Estimates, from a fitted model

# ML-estimated thermal conductivity [W m⁻¹ K⁻¹]; ML-estimated fusion temperature [K]
Bi4W, 2.12 804
CaFe2O8PbSi, 2.25 1408
Bi2CdTe4, 0.87 906
CeNd6VGe6O25, 2.19 1789
Nd2Ge2O7 (neodymium pyrogermanate), 2.21 1739
AsGeTe3, 0.82 700
Yb0.66Sc1.34Si2S7, 1.79 1510
Ni2SnW, 18.4 1550
DyLiS2, 2.65 1811
Gd6Si2O13, 2.34 2296
BKSe2, 1.76 741
Ge5HfLa4Mg2, 1.53 1764
F4LaScSe, 2.20 1487
KNd0.85Ho0.15Se2, 2.05 1651
CdSb2Sn, 3.41 679
Cu2S3Sr (No. 65), 8.0 1107